Surrogate-model predictions (not calculations):

In₂CoPt₂Pd₃Sb (space group I4̄m2)
functional: ML-r2SCAN
bulk modulus B: 156 GPa

Be6Hg2Se5S3 (space group Cc), at 300 K
functional: ML-r2SCAN
lattice thermal conductivity κ_l in the absence of isotopic disorder: 3.5 W/(m K)

R-3m Sb2Te3(0001) on P42/nmc ZrO2(100), fit 2
functional: ML-r²SCAN+rVV10 with HSE06 band edges
valence band offset (film relative to the substrate): 2.31 eV

La₂AcCs₂P₅O₁₈ (space group P1̄)
functional: ML-r2SCAN
m_e*: 38 m0

bilayer Cu2WS4
functional: ML-r²SCAN+rVV10
remark: this method failed a lab check
work of adhesion: 0.274 J/m^2

BeInGeN3 (space group Cc)
functional: ML-r2SCAN
estimated band-gap energy: 2.26 eV

Pnma MgB₄(001)/Cc Ga₂S₃(010) interface
functional: ML-r²SCAN+rVV10
remark: this method failed a lab check
interfacial work of separation: 1.40 J/m^2

LiTaSiO5 (space group Pnma), (012) surface
functional: ML-r2SCAN
DFT-r2SCAN adsorption energy of atomic hydrogen: 0.35 eV

SiO₂(001) (α-cristobalite type)–Cu(001) interface
functional: ML-r²SCAN+rVV10
remark: this method failed a lab check
interfacial work of separation: 1.67 J/m^2

HfSc₄N₅ (space group I4/mmm), (001)-oriented surface
functional: ML-RPBE
OH adsorption energy (RPBE): -0.66 eV

P4̄m2 Si₃Ge(112) [diamond structure (110)]/Fm3̄m BaS(100) heterojunction, lattice match 2
functional: ML-r²SCAN+rVV10 with HSE06 band edges
valence band offset (film relative to the substrate): 2.02 eV

Rh₂PtNiFe₃O₁₀ (space group R3)
functional: ML-r²SCAN+U
modulus of rigidity (G): 78 GPa

HfInAgS₄ (space group Imma), 300 K
functional: ML-r2SCAN
lattice thermal conductivity κ_l in the absence of isotopic disorder: 1.63 W/(m K)

GaAl(PO4)2 (space group C2), Cl on O's site, in the growth that favours it most
functional: ML-r²SCAN with HSE06 band edges
remark: further charges may be stable
formation energy (E_F = E_g/2): 1.50 eV

Sn₂AlBa₈ (space group C2/m)
functional: ML-r2SCAN
plasma frequency ω_p: 1.23 eV

Cd(0001)/monolayer SnS₂
functional: ML-r²SCAN+rVV10 with HSE06 band edges
remark: this method failed a lab check
n-SBH: 0.12 eV

Fe₆GeB₂ (space group P6̄2m), (202̄1)-oriented surface
functional: an ML model of the study of adsorption in HSE06 (starting from r²SCAN's structures)
energy of chlorine adsorption with the Heyd–Scuseria–Ernzerhof (HSE06) functional: -1.59 eV

P3̄m1 MgCl₂(0001)/Fdd2 Au₂O₃(110) heterojunction
functional: ML-r²SCAN+rVV10 with HSE06 band edges
valence band offset (film relative to the substrate): -2.09 eV

Ta₃ScC₄ (space group Cmmm)
functional: ML-r²SCAN, quasi-harmonic to first order
r2SCAN-calculated average linear thermal expansivity at T = 300 K: 5.9 ppm/°C

CuAu(101) on Sc-ended ScB2(0001) (aluminium diboride structure)
functional: ML-r²SCAN+rVV10
remark: this method failed a lab check
interfacial work of separation: 3.60 J/m^2

Cd₂MgBaO₄ (space group Pbam)
functional: ML-r²SCAN+rVV10
effective mass of a hole (m*_h): 1.70 m0

NaLi2AgS2 (space group Ibam)
functional: ML-r2SCAN
estimated band-gap energy: 2.65 eV

Ca4GeP4 (space group P42/nmc), interstitial H, in the growth that favours it most
functional: ML-r²SCAN with HSE06 band edges
remark: further charges may be stable
formation energy (E_F = E_g/2): 0.62 eV

ThRb₂F₆ (space group Pm)
functional: ML-HSE06
estimated band-gap energy: 8.85 eV

amorphous Ge62S22Sn16
functional: ML-r²SCAN+rVV10
remark: a learned potential made the glass
Young's modulus E: 58 GPa

La₂Zn₂O₅ (space group Pm3̄)
functional: ML-r²SCAN+rVV10
ΔH_f: -2.72 eV/atom

YThO2N (space group Ibca), at 300 K
functional: ML-r2SCAN
lattice thermal conductivity κ_l in the absence of isotopic disorder: 9.9 W/(m K)

Sr₂OS (space group P3m1)
functional: ML-r2SCAN
modulus of rigidity (G): 28.0 GPa

Ba₅Ge₂In (space group I4/mmm), (116)-oriented surface
functional: ML-r2SCAN
γ_surf: 0.46 J/m^2

amorphous Ge₂₅Sb₁₀S₃₆Se₂₉
functional: an ML model of a learned potential
ρ: 3.55 g/cm3

Co₂Sn₃WAs₆O₂₄ (space group P1)
functional: ML-r²SCAN+U
effective mass of a hole (m*_h): 16.3 m0

amorphous 49.1B₂O₃–27.6MgO–13.8Nb₂O₅–9.5Al₂O₃ (mol%)
functional: ML-r²SCAN with HSE06's shift
remark: a learned potential made the glass; this method failed a lab check
estimated Tauc gap energy E_T: 4.66 eV